Predictions of a model fitted to DFT for known or invented materials.

formula	space group	system	method	result
Sc2CaCo2	P4/mbm	(201) surface	an ML model of the study of adsorption in HSE06+D4 (starting from r2SCAN's structures)	energy change on sulfur adsorption using the HSE06 hybrid functional with Grimme's D4 dispersion -3.46 eV
V2RuOs	Fm-3m, cubic	(331)-oriented surface	ML-RPBE	DFT-RPBE OH adsorption energy -1.26 eV
Zr3CuO	Cmcm, orthorhombic	(130)-oriented surface	an ML model of the study of adsorption in HSE06+D4 (starting from r2SCAN's structures)	energy change on sulfur adsorption using the HSE06 hybrid functional with Grimme's D4 dispersion -3.84 eV
CrFe3As2	Fmm2	(131) surface	ML-r2SCAN	ΔE_S* (r2SCAN) -1.88 eV
GdIrGe	Pnma	(210) surface	an ML model of the study of adsorption in HSE06 (starting from r2SCAN's structures)	Ead of H using HSE06 -0.83 eV
RbTcN2	Cmce, orthorhombic	(110)-oriented surface	an ML model of the study of adsorption in HSE06+D4 (starting from r2SCAN's structures)	energy change on hydrogen adsorption using the HSE06 hybrid functional with Grimme's D4 dispersion -0.29 eV
Zr4SiSb7	Pm, monoclinic	(100)-oriented surface	an ML model of the study of adsorption in HSE06 (starting from r2SCAN's structures)	Ead of N using HSE06 -0.38 eV
Ca2Si3GePt	Fmmm, orthorhombic	(111)-oriented surface	ML-RPBE	Ead of H using RPBE -0.31 eV